| formula | method | remark | Young modulus [GPa] |
|---|---|---|---|
| amorphous Fe65B23P12 | ML-r²SCAN | a learned potential made the glass; the modulus is about 15% above a fully relaxed glass's | 182 |
| amorphous Ta79Al14Zn7 oxide | ML-r2SCAN+rVV10 | a learned potential made the glass | 94 |
| amorphous Si64Mg31P5 oxide | ML-r2SCAN+rVV10 | a learned potential made the glass | 77 |
| a-B–Si–Y–O (18.6 at.% B, 14.5 at.% Si, 4.1 at.% Y and 62.9 at.% O) | ML-r2SCAN+rVV10 | a learned potential made the glass | 49 |
| a-Zn–Ga–Si–In–O (26.8 at.% Zn, 7.5 at.% Ga, 7 at.% Si, 2.6 at.% In and 56 at.% O) | ML-r2SCAN+rVV10 | a learned potential made the glass | 90 |
| a-GePSe (atomic ratio Ge:P:Se = 38:55:7) | ML-r2SCAN+rVV10 | a learned potential made the glass | 55 |
| a-Al–Ca–B–O–N (34.6 at.% Al, 6.8 at.% Ca, 4.1 at.% B, 33.8 at.% O and 20.7 at.% N) | ML-r2SCAN+rVV10 | a learned potential made the glass | 148 |
| amorphous Ge28Hf26S25Al21 oxide | ML-r2SCAN+rVV10 | a learned potential made the glass | 73 |
| a-Hf–Zr–Al–Si–O–N (19.3 at.% Hf, 10.2 at.% Zr, 3.6 at.% Al, 3.3 at.% Si, 49 at.% O and 14.6 at.% N) | ML-r2SCAN+rVV10 | a learned potential made the glass | 150 |
| amorphous Ta72Sr22Zr6 oxide | ML-r2SCAN+rVV10 | a learned potential made the glass | 82 |
| CaLiLa metallic glass (atomic ratio Ca:Li:La = 64:26:10) | ML-r²SCAN | a learned potential made the glass; the modulus is about 15% above a fully relaxed glass's | 19 |
| a-GeTeSe (atomic ratio Ge:Te:Se = 20:47:33) | ML-r2SCAN+rVV10 | a learned potential made the glass | 17 |